# Output of a DFT surrogate for materials that may not exist (not simulated directly)

Within ML-r2SCAN, Ga2GeS5 (Pnnm) is found to have a summed IR intensity ΣI_IR of 2526 km/mol.
RbPF6 (R-3) was studied in ML-r2SCAN, where its summed IR intensity ΣI_IR equals 2216 km/mol.
Cs5TiTeF13 (P3c1) was studied in ML-r2SCAN, where its summed IR intensity ΣI_IR equals 5271 km/mol.
HgLi2O4 (Pmn21) was studied in ML-r2SCAN, where its summed IR intensity ΣI_IR equals 2462 km/mol.
Os7Ge13 (P-1) was studied in ML-r2SCAN+U and HSE06, where its summed IR intensity ΣI_IR equals 8690 km/mol.
H2O8S2Sr (P31) was studied in ML-r2SCAN+U and HSE06, where its summed IR intensity ΣI_IR equals 11071 km/mol.
HfCoCu4S6 (P-1) was studied in ML-r2SCAN, where its summed IR intensity ΣI_IR equals 2543 km/mol.
Hf3O16Sn5 (C2) was studied in ML-r2SCAN, where its summed IR intensity ΣI_IR equals 21946 km/mol.